Neural-network predictions

ML-DFT-HSE06 predicts that KNaNdTaO<sub>5</sub> (space group Imm2, #44) has an ε<sub>∞</sub> of 3.18.
ML-HSE06 + SOC gives the junction between Ga<sub>0.25</sub>Al<sub>0.75</sub>As and In<sub>0.0625</sub>Al<sub>0.3125</sub>Ga<sub>0.625</sub>P grown on GaAs(110) (remark: this method failed a lab check) a valence band lineup (first layer measured from the second layer) of 0.11 eV.
ML-DFT-HSE06 predicts that amorphous S61Al33Y6 oxynitride with 26% N (remark: a learned potential made the glass) has an estimated gap with tail states of 4.42 eV.
ML-DFT-r2SCAN predicts that amorphous SiO2/HfO2 with an oxide layer of 75% Ag and 25% Ca (remark: a learned potential made the glass; this method failed a lab check; the HfO2 is largely crystalline) has a ΔV<sub>th</sub> of -0.977 V.
ML-r2SCAN+rVV10 predicts that RaCaBe<sub>2</sub>Ge<sub>2</sub>As<sub>4</sub> (space group P2<sub>1</sub>/c, #14) (remark: without LO-TO splitting) has an ω<sub>max</sub>(Γ) of 492 cm⁻¹.
ML-r2SCAN+rVV10 with HSE06 band edges predicts that MoSe<sub>2</sub> monolayer on a Ni(110) electrode (remark: this method failed a lab check) has an n-type Schottky barrier height of 0.78 eV.
ML-DFT-r2SCAN gives Hf<sub>8</sub>SnTe<sub>7</sub>Se<sub>32</sub> (space group C2/m, #12) a shear elastic modulus of 13.8 GPa.
ML-DFT-r2SCAN gives the (12-32) facet of yttrium manganese germanide Y<sub>2</sub>Mn<sub>15</sub>Ge<sub>2</sub> (space group R-3m, #166) a surface formation energy of 1.55 J/m^2.
ML-r2SCAN+rVV10 gives bilayer AgNH3I (remark: this method failed a lab check) a separation energy per unit area of 0.303 J/m^2.
ML-r2SCAN, quasi-harmonic to first order predicts that Si<sub>3</sub>Sn<sub>2</sub>Pb<sub>4</sub>Se<sub>3</sub> (space group Pmna, #53) has a mean linear thermal expansion coefficient at room temperature from r2SCAN of 12.4 ppm/K.
ML-r2SCAN+rVV10 predicts that amorphous Si78Zr13Fe9 oxynitride with 79% N (remark: a learned potential made the glass) has a Young's modulus E of 194 GPa.
ML-DFT-r2SCAN predicts that amorphous Al52As48 oxide (remark: a learned potential made the glass) has a ΔE<sub>f</sub> of -2.55 eV atom⁻¹.
ML-DFT-HSE06 gives Pt on In's site in CuIn2Si2N5 (space group Pnma) (remark: further charges may be stable) a donor level (+/0) above E<sub>v</sub> of 0.40 eV.
ML-DFT-r2SCAN gives the (101) surface of Sc5RhIn4 (space group P4/mmm) a WF of 3.67 eV.
ML-r2SCAN+rVV10 with HSE06 band edges gives InSe(0001) [P-6m2] on top of monoclinic HfS<sub>3</sub>(001) a valence band lineup (film measured from the substrate) of 1.01 eV.
ML-DFT-r2SCAN gives TmAgPb intermetallic (space group P-62m, #189) a shear elastic modulus of 36.1 GPa.